Predictions of a model fitted to DFT (not simulated directly)

ML-hybrid DFT (HSE06) run on rhombohedral Fr2TaNb5Sn4O20 (R3, #146) finished: high-frequency relative permittivity = 4.53
ML-DFT (r2SCAN) run on KCu3S2 (C2/m) finished: ε_elec from r2SCAN = 7.21
ML-DFT (r2SCAN) run on RuTeS (P213) finished: ε_elec from r2SCAN = 16.3
ML-DFT (r2SCAN) run on monoclinic Ba10LiAl3In3N13 (C2/m, #12) finished: ε_elec from r2SCAN = 6.33
ML-hybrid DFT (HSE06) run on triclinic Li3Si2SnPO9 (P-1, #2) finished: high-frequency relative permittivity = 2.85
ML-hybrid DFT (HSE06) run on triclinic BaY3Ti3Al3Hg2O18 (P1, #1) finished: high-frequency relative permittivity = 4.63
ML-DFT (r2SCAN) run on triclinic AsO(SO4) (P-1, #2) finished: high-frequency relative permittivity = 3.67
ML-DFT (r2SCAN) run on triclinic K2HgGeTe4 (P1, #1) finished: ε_elec from r2SCAN = 7.13